Within ML-r2SCAN+rVV10, SnSi<sub>3</sub>Te<sub>4</sub> (space group R3m, No. 160) (at 300 kelvin) is found to have a κ-weighted median phonon relaxation time of 6.1 ps.